Surrogate-model predictions

## Ce(111) on YVO4(110) (zircon structure)
ML-r2SCAN+rVV10 results
remark: this method failed a lab check: a work of adhesion's change between two substrates
work of separation: 1.92 J/m^2

## ErSb (100) [Fm-3m] on CuAl2 (211) [I4/mcm]
ML-r2SCAN+rVV10 results
work of separation: 1.43 J/m^2

## LuIr2 (100) [Fd-3m] on Ca4Sb2O (001) [I4/mmm]
ML-r2SCAN+rVV10 results
remark: this method failed a lab check: work of separation
work of separation: 1.79 J/m^2

## MgAu (111) [Pm-3m] on Pt (111) [Fm-3m]
ML-r2SCAN+rVV10 results
work of separation: 3.15 J/m^2

## NbSi2 (10-10) [P6_222] on InBi (001) [P4/nmm]
ML-r2SCAN+rVV10 results
work of separation: 1.2 J/m^2

## Co2Si (100) [Pnma] on Nb3Se4 (10-10) [P6_3/m]
ML-r2SCAN+rVV10 results
work of separation: 2.41 J/m^2

## GaN (111)A [F-43m] on Tm2O2S (0001) [P-3m1]
ML-r2SCAN+rVV10 results
work of separation: 2.39 J/m^2

## CuMnAs (100) [P4/nmm] on TbHg (110) [Pm-3m]
ML-r2SCAN+rVV10 results
work of separation: 2.28 J/m^2